Estimates from a network trained on simulations (not first-principles results).

With ML-r2SCAN+rVV10, we obtain for amorphous zirconium silicon tantalum strontium oxide (Si/(Zr+Si+Ta+Sr) = 0.11, Ta/(Zr+Si+Ta+Sr) = 0.07, Sr/(Zr+Si+Ta+Sr) = 0.06) (remark: a learned potential made the glass) a density of 5.31 g/cm³.
With ML-r2SCAN+rVV10 with HSE06 band edges, we obtain for the Cmc2₁ WP₂(010)/P6₃/mmc LiO(10-10) interface (remark: this method failed a lab check) an Ec − EF at the interface of 3.27 eV.
Calculations on Ta4Ga2N (I4/mmm) with ML-r²SCAN yield a bulk elastic modulus of 213 GPa.
With ML-r2SCAN+U, we obtain for vanadium monoxide (VO) (P-6m2) (remark: without LO-TO splitting) a highest optical phonon frequency at Γ of 473 cm-1.
With ML-r²SCAN, we obtain for CuO₈W₂Y (P2/c) a static relative permittivity of 19.5.
Calculations on TeO₂(101) with a Ti(0001) overlayer with ML-r2SCAN+rVV10 with HSE06 band edges yield an Ec − EF at the interface of 1.63 eV.
With ML-r2SCAN+rVV10, we obtain for P-6m2 MoC(11-20) on Pmn21 Te2SO7(010) (remark: this method failed a lab check) a work of separation of 0.74 J m-2.
Calculations on AgF₂LiMg₂O₁₀Si₄ (C2/m) with ML-r²SCAN yield a shear modulus G of 44.0 GPa.
With ML-r2SCAN with HSE06's shift, we obtain for a-AlMgHfOx (Al:Mg:Hf = 58:22:20) (remark: a learned potential made the glass; this method failed a lab check) a predicted Tauc gap energy ET of 5.76 eV.
Calculations on Cl substituting for Si in distrontium silicide (Sr₂Si) (Pnma) with ML-DD-RSH-CAM (remark: further charges may be stable) yield a trap level Et − Ev (1+/0) of 0.82 eV.
Calculations on HfTe₂W (P2₁/m) with ML-r²SCAN yield a plasma energy of 2.15 eV.
With ML-r2SCAN+rVV10, we obtain for Cu3Au(111) on ZnAl2O4(001) (spinel structure) (remark: this method failed a lab check) a work of separation of 0.84 J m-2.
Calculations on Cd(0001) on Li2CO3(001) (zabuyelite structure) with ML-r2SCAN+rVV10 with HSE06 band edges yield an Ec − EF at the interface of 3.38 eV.
With an ML model of the study of a defect (r2SCAN, against HSE06's band edges, with one trapped carrier's self-interaction removed), we obtain for Na substituting for Sr in strontium aluminum niobate (Sr₂AlNbO₆) (Fm-3m) (remark: further charges may be stable) an E_f(defect) at EF = (EV + EC)/2 for the most favorable chemical potentials of -0.04 eV.
With ML-r2SCAN+rVV10 with HSE06 band edges, we obtain for LiYF₄(112) with a V(110) overlayer an Ec − EF at the interface of 3.50 eV.
With ML-r²SCAN, we obtain for a largely disordered Cu/ZrO₂ stack (remark: a learned potential made the glass) an ideal work of separation with unrelaxed surfaces of 1.04 J m-2.
With ML-r2SCAN with HSE06's shift, we obtain for amorphous C61Ti18W16Ta5 oxide (remark: a learned potential made the glass; this method failed a lab check) a predicted Tauc gap energy ET of 4.17 eV.
With ML-HSE, we obtain for NiPdF4 (P2/c) an ε∞ of 2.92.
Calculations on Ta(110) on MoN(0001) (δ-MoN structure) with ML-r2SCAN+rVV10 (remark: this method failed a lab check) yield a work of separation of 5.54 J m-2.
With ML-RPBE, we obtain for AlAuB₃Ru(11-1) surface (Pm) an OH adsorption energy (RPBE) of -1.09 eV.
With ML-HSE, we obtain for Th2SnO6 (Ccce) a predicted bandgap energy of 4.60 eV.
With ML-r2SCAN+rVV10, we obtain for W(110) on Sn-ended SrSnO3(010) (orthorhombic perovskite structure) (remark: this method failed a lab check) a work of separation of 3.09 J m-2.
With ML-r²SCAN, we obtain for Li₅MgNaTe₄ (C2/c) a static relative permittivity of 10.3.
Calculations on the (110) facet of titanium(IV) nitride (Ti₃N₄) (Cmcm) with ML-r²SCAN yield an electron work function of 5.05 eV.